In place of calculations or measurements, all entries below give a machine-learned model's estimate of what the named method would yield. Some random noise has been added.

The ML-estimated r2SCAN data give the segregation energy per dopant atom for Sb substituting for Ge in the interfacial region of HfN (rock salt)/Ge(110) (remark: an idealized interface) as about -1.5 eV.
Using ML-estimated r2SCAN, we find that the dopant segregation energy (positive if the dopant prefers the semiconductor interior to every interface site) for the In-on-Si substitution placed at the TiSb (relaxed from COD 1531830)-on-Si(001) interface (remark: an idealized interface) is -1.0 eV.
Using ML-estimated r2SCAN, we find that the segregation energy per atom (most stable interface position minus a position inside the semiconductor) for a single Ga atom replacing Si at the junction of BaGe and Si(001) (remark: an idealized interface) is -0.6 eV.
The ML-estimated r2SCAN data give the segregation energy per atom (most stable interface position minus a position inside the semiconductor) for substitutional B sitting between the Si0.7Ge0.3O2 film and the Si(001) surface (remark: an idealized interface; a learned potential made the glass) as about -1.0 eV.
The value we adopt for the ML-estimated r2SCAN bulk-to-interface segregation energy of a single Be atom replacing Si where ZrVSi meets Si(001) (remark: an idealized interface) is -1.9 eV.
Result for Sc0.9Si0.1O1.55 on Ge(001) with the C_i defect at the interface (remark: an idealized interface; a learned potential made the glass), ML-estimated r2SCAN level, interfacial segregation energy (energy at the preferred interface site, taking the semiconductor interior as zero): -1.1 eV.
For the Yb/Si(001) interface with O at an interstitial site (remark: an idealized interface), the bulk-to-interface segregation energy at the ML-estimated r2SCAN level of theory is -1.8 eV.
ML-estimated r2SCAN puts the dopant segregation energy for one Co atom in an interstitial position at the buried interface of NbGe2-covered SiGe(110) (remark: an idealized interface) at -2.3 eV.
